{"formula": "GaN covered by a-Lu₀.₆Si₀.₄O₁.₇", "xc": "ML-r2SCAN with hybrid band edges", "remark": "a learned potential made the glass; this method failed a lab check", "conduction band offset ΔEc (positive if lower in GaN) [eV]": 2.52}
{"formula": "monolayer WSSe (S side down) on Ni(111)", "xc": "ML-r2SCAN+rVV10 with HSE06 band edges", "remark": "this method failed a lab check", "electron injection barrier [eV]": 0.69}
{"formula": "Mg₂GaAsN₄", "sg": "Pmn2₁, no. 31", "case": "(110) face, from the bulk band edges", "xc": "ML-r2SCAN", "E_vac − E_VBM [eV]": 4.86}
{"formula": "Ta₄₉Si₂₈Al₂₃ metallic glass", "xc": "ML-r2SCAN", "remark": "a learned potential made the glass; the modulus is about 15% above a fully relaxed glass's", "Young's modulus (Y) [GPa]": 186}
{"formula": "a-Al₂O₃ with an Ir₃Sb metal gate", "xc": "ML-r2SCAN", "remark": "a learned potential made the glass; this method failed a lab check", "effective metal work function [eV]": 4.84}
{"formula": "SrZnAl", "sg": "C2/m, no. 12", "xc": "ML-PBEsol + spin-orbit coupling", "resistivity ρ at 300 K [μΩ·cm]": 37.6}
{"formula": "AuSbSe₂", "sg": "Ibam, no. 72", "xc": "ML-HSEsol", "static εr": 19.8}
{"formula": "V₂Mo₂O₁₁", "sg": "Pmn2₁, no. 31", "xc": "ML-r2SCAN+rVV10", "shear modulus [GPa]": 43.3}
{"formula": "monolayer MoS2 on ZrSiS", "xc": "ML-r2SCAN+rVV10", "unrelaxed work of separation W_sep [J m-2]": 0.30}
{"formula": "PbZrₓSn₁₋ₓO₃ (x = 0.25)/PbHfO₃ interface, coherently strained to (001)-oriented LaGa₀.₂₅In₀.₇₅O₃", "xc": "an ML model of a dielectric-dependent hybrid + spin-orbit coupling", "remark": "this method failed a lab check", "conduction band offset ΔEc (positive if lower in PbZr₀.₂₅Sn₀.₇₅O₃) [eV]": 0.20}
{"formula": "KMg6ZrSi2", "sg": "Fm-3m", "xc": "ML-r2SCAN", "shear modulus [GPa]": 26.6}
{"formula": "Nb(110)/YAlO₃(010) (orthorhombic perovskite type)", "xc": "ML-r2SCAN+rVV10", "remark": "this method failed a lab check", "ideal work of separation [J m-2]": 2.67}
{"formula": "Cu₂MnTeO₆", "sg": "P2₁/c, no. 14", "xc": "ML-r2SCAN+U", "formation enthalpy [eV per atom]": -1.24}
{"formula": "Al₀.₈₇₅Ga₀.₁₂₅As₀.₃₇₅Sb₀.₆₂₅/In₀.₂₅Al₀.₇₅As₀.₁₈₇₅Sb₀.₈₁₂₅ interface, coherently strained to (110)-oriented In₀.₃₇₅Al₀.₆₂₅As", "xc": "ML-HSE06 + spin-orbit coupling", "remark": "this method failed a lab check", "valence band offset ΔEv (positive if lower in In₀.₂₅Al₀.₇₅As₀.₁₈₇₅Sb₀.₈₁₂₅) [eV]": -0.36}
{"formula": "ZrNi3 on Si(111), with segregated B", "xc": "ML-r2SCAN", "energy per unit interface area [J m-2]": 0.22}
{"formula": "C₁₃H₁₆GaNO₂", "sg": "C2/c, no. 15", "xc": "ML-r2SCAN+rVV10", "CBM effective mass [m0]": 6.1}